Learned estimates of DFT results for possibly hypothetical materials (not calculations).

## MnPdCu₆ (P6̄m2), neutral Cu vacancy (V_Cu), Cu-rich chemical potentials
ML-r2SCAN results
formation energy: 1.0 eV

## SrLaNiFeO₆ (Pc), neutral O vacancy (V_O), O-rich chemical potentials
ML-r2SCAN results
formation energy: 2.0 eV